Approximate values: calculated results with some random noise added.

The approximate r2SCAN meta-GGA upper limit on E_mig for 3D diffusion for vacancy-mediated Hf diffusion on the Ge sublattice in germanium oxide (P4₂/mnm, #136, rutile, q=-4) is 3.76 eV.
The approximate r2SCAN meta-GGA prediction for the upper limit on E_mig for 3D diffusion of interstitial Co (Coᵢ) diffusion in titania (P4₂/mnm, #136, rutile, q=+3) (remark: 1 of the search's elastic bands or relaxations gave no result, which could hide a lower path; The test that the top is a first-order saddle didn't settle; At the highest saddle the closed shell isn't the lowest electronic state; If the spin changes on the way, to 2 unpaired electrons, the barrier in r2SCAN could be as low as 1.09 eV; If the spin changes on the way, to 2 unpaired electrons, the barrier in HSE06 could be as low as 0.88 eV; If the spin changes on the way, to 4 unpaired electrons, the barrier in r2SCAN in the smaller cell could be as low as 1.37 eV) is 2.4 eV.
Within approximate r2SCAN meta-GGA, the upper limit on E_mig for 3D diffusion for Ni migration by the interstitial mechanism in YOF (R-3m, rhombohedral, charge 0) comes to about 1.3 eV.
With the approximate r2SCAN meta-GGA functional, the upper limit on E_mig for 3D diffusion for interstitial Mn (Mnᵢ) diffusion in carborundum (P6₃mc, #186, 4H, q=+1) (remark: The lowest form's or the saddle's largest moves, in the smaller cell and then in HSE06, add up to over 0.8 Å, so HSE06's value is less sure; At the highest saddle the closed shell isn't the lowest electronic state; If the spin changes on the way, to 2 unpaired electrons, the barrier in r2SCAN in the smaller cell could be as low as 3.01 eV; If the spin changes on the way, to 4 unpaired electrons, the barrier in r2SCAN could be as low as 2.41 eV; If the spin changes on the way, to 4 unpaired electrons, the barrier in HSE06 could be as low as 2.28 eV) works out to 3.59 eV.
Entry for interstitial Pd (Pdᵢ) diffusion in zirconium orthosilicate (I4₁/amd, #141, zircon-type, q=+2): approximate r2SCAN meta-GGA upper limit on E_mig for 3D diffusion = about 2.62 eV.
The approximate r2SCAN meta-GGA result for the (0 1 0) in-plane migration barrier (upper bound) of vacancy-mediated Ti diffusion on the Hf sublattice in hafnium dioxide (Pca2₁, #29, polar orthorhombic, q=-4) is about 3.14 eV.
Note on interstitial Ti (Tiᵢ) diffusion in zirconium oxide (P2₁/c, #14, monoclinic, q=+2) (remark: If the spin changes on the way, to 2 unpaired electrons, the barrier in HSE06 could be as low as 2.35 eV): upper limit on E_mig for 3D diffusion with approximate r2SCAN meta-GGA is 2.7 eV.
Estimated (0 1 0) in-plane migration barrier (upper bound) for interstitial Mn (Mnᵢ) diffusion in hafnium dioxide (Pca2₁, #29, polar orthorhombic, q=0, unpaired electrons: 1) (remark: If the spin changes on the way, to 3 unpaired electrons, the barrier in r2SCAN could be as low as 1.61 eV; If the spin changes on the way, to 3 unpaired electrons, the barrier in HSE06 could be as low as 1.47 eV) (approximate r2SCAN meta-GGA): about 2.40 eV.
The approximate r2SCAN meta-GGA data give the upper limit on E_mig for 3D diffusion for vacancy-mediated Co diffusion on the Ti sublattice in titanium disilicide (Fddd, #70, C54) (remark: The search reached its limit of time before it had tried every likely hop, so a lower path is likelier than usual) as about 4.08 eV.
The approximate r2SCAN meta-GGA upper limit on E_mig for 3D diffusion for vacancy-mediated Sc diffusion on the Ge sublattice in germanium oxide (P4₂/mnm, #136, rutile, q=-5) (remark: The guest and the vacancy have formal charges of one sign, so they may repel, and be kept together only by the definition) is 3.3 eV.
Question: For interstitial In (Inᵢ) diffusion in yttrium oxide fluoride (R-3m, #166, rhombohedral, q=+1), what is the upper limit on E_mig for 3D diffusion in approximate r2SCAN meta-GGA? Answer: 2.1 eV.
The value we adopt for the approximate r2SCAN meta-GGA upper limit on E_mig for 3D diffusion of vacancy-mediated C diffusion on the O sublattice in stannic oxide (P4₂/mnm, #136, rutile, q=0, unpaired electrons: 2) (remark: At the lowest form or the saddle a carrier is only weakly bound, and spreads over much of the supercell) is about 2.90 eV.
